ML-r2SCAN+rVV10 gives NaBiS2 in Cc a bulk modulus of 36.8 GPa. ML-r²SCAN gives the Mg-Nb-Sn compound Mg₃Nb₁₅Sn₂ in #166 a bulk modulus of 140 GPa. ML-r²SCAN predicts that Cu₂AsSe₄ in #111 has a bulk modulus of 47.8 GPa. ML-r²SCAN predicts that rubidium tantalum nickel oxide (RbTa₈Ni₃O₂₂) in #1 has a bulk modulus of 176 GPa. ML-r²SCAN gives the Mg-Zr-Sc-Fe compound Mg₂₈Zr₈ScFe₃ in #123 a bulk modulus of 51.8 GPa. ML-r²SCAN gives copper iron oxide (Cu₃FeO₃) in #38 a bulk modulus of 102 GPa. ML-r2SCAN+rVV10 gives Ho3SnTe2 in Immm a bulk modulus of 66 GPa. ML-r²SCAN gives Ni₂Ta₂Zr₂SrBa₂N₄ in #164 a bulk modulus of 105 GPa. ML-r²SCAN predicts that InNbF6 in R-3m has a bulk modulus of 16.3 GPa. ML-r2SCAN+U+rVV10 predicts that MoU₃Ca₂Na₇F₂₆ in #65 has a bulk modulus of 65 GPa. ML-r2SCAN+rVV10 predicts that B18H16Br2N4O2S2 in P-1 has a bulk modulus of 13.1 GPa. ML-r2SCAN+rVV10 predicts that Al₂Cr₃Mg₄N₁₀H₂ in #194 has a bulk modulus of 152 GPa. ML-r2SCAN+rVV10 predicts that ZrTb₇Ba₃Sb₂₁Te₄₈ in #11 has a bulk modulus of 29.4 GPa. ML-r2SCAN+U+rVV10 predicts that Cs6MgCr2W3F32 in C2/c has a bulk modulus of 22.4 GPa. ML-r²SCAN predicts that the Mo-Ag-Rh compound MoAgRh₂ in #59 has a bulk modulus of 222 GPa. ML-r²SCAN predicts that MnRhSSe4 in P1 has a bulk modulus of 35.1 GPa. ML-r²SCAN gives copper tin arsenide (Cu₅SnAs) in #130 a bulk modulus of 117 GPa. ML-r2SCAN+rVV10 gives beryllium zinc chromium oxide (BeZn₃Cr₃O₁₃) in #212 a bulk modulus of 75 GPa. ML-r2SCAN+rVV10 predicts that Mn3Sn2BiO10 in P222 has a bulk modulus of 162 GPa. ML-r²SCAN predicts that the Mg-Ni-Pd compound Mg₅NiPd₄ in #123 has a bulk modulus of 101 GPa. ML-r2SCAN+rVV10 predicts that Cu₂In₂Zr₂Te₇S in #12 has a bulk modulus of 36.1 GPa. ML-r²SCAN predicts that KLaP₄O₁₂ (potassium lanthanum tetraphosphate) in #4 has a bulk modulus of 47.2 GPa. ML-r²SCAN predicts that Sc3TiCu2Ni6Pd8 in P-3m1 has a bulk modulus of 168 GPa. ML-r²SCAN predicts that Hf₂GeO₂ in #139 has a bulk modulus of 165 GPa.